According to ML-DFT-r2SCAN, Rh8Zn2Zr3Y3La2Ca2 (P4/mbm) has a colour CIELAB (L*) of 75.4.

At the ML-DFT-r2SCAN level, Ba8Zn9In3Sn2Pt16 (P63/mmc) shows a colour CIELAB (L*) of 76.8.

According to ML-DFT-r2SCAN, CuNi2Hf2 (C2/m) has a colour CIELAB (L*) of 77.9.

At the ML-DFT-r2SCAN level, Zn4PdBi2 (I4/mmm) shows a colour CIELAB (L*) of 82.7.

At the ML-DFT-r2SCAN level, Al2GaSc (P4/mmm) shows a colour CIELAB (L*) of 84.7.

According to ML-DFT-r2SCAN, Sr2B6Ge3 (P-62m) has a colour CIELAB (L*) of 69.4.

According to ML-DFT-r2SCAN, Y3AuGe3 (C2/m) has a colour CIELAB (L*) of 73.7.

According to ML-DFT-r2SCAN, Sn3In5Lu3Y2 (Cmcm) has a colour CIELAB (L*) of 81.4.

At the ML-DFT-r2SCAN level, La3Mg2In3 (Cmcm) shows a colour CIELAB (L*) of 79.7.

According to ML-DFT-r2SCAN, EuThB4 (P2) has a colour CIELAB (L*) of 72.3.

At the ML-DFT-r2SCAN level, VTa (Pm-3m) shows a colour CIELAB (L*) of 75.3.

At the ML-DFT-r2SCAN level, YMgCuAu (F-43m) shows a colour CIELAB (L*) of 78.9.

At the ML-DFT-r2SCAN level, Y2Ni4ZrHf (P4/mmm) shows a colour CIELAB (L*) of 71.0.

At the ML-DFT-r2SCAN level, Zr2Ga4Te2Pd3 (P6/mmm) shows a colour CIELAB (L*) of 76.2.

According to ML-DFT-r2SCAN, Mg3Tc12Ta (P4/mmm) has a colour CIELAB (L*) of 83.4.

According to ML-DFT-r2SCAN, CaCo2Cu4SiNi (I4mm) has a colour CIELAB (L*) of 81.1.

At the ML-DFT-r2SCAN level, In5AlLa6 (Cmmm) shows a colour CIELAB (L*) of 81.7.

At the ML-DFT-r2SCAN level, Ga3CuHf3 (C2/m) shows a colour CIELAB (L*) of 73.2.

According to ML-DFT-r2SCAN, Sc18Ti22Mn6Zn3Si27 (P4/mmm) has a colour CIELAB (L*) of 75.6.

At the ML-DFT-r2SCAN level, CuSr3La (Pm-3m) shows a colour CIELAB (L*) of 81.3.

At the ML-DFT-r2SCAN level, Zn11CoNb (C2/m) shows a colour CIELAB (L*) of 78.3.

At the ML-r2SCAN+rVV10 level, Zr2As2Se (P-3m1) shows a colour CIELAB (L*) of 70.7.

At the ML-DFT-r2SCAN level, Pt2RuY3 (P4/mmm) shows a colour CIELAB (L*) of 77.5.

According to ML-r2SCAN+rVV10, Ag2InSb2 (P21/m) has a colour CIELAB (L*) of 83.9.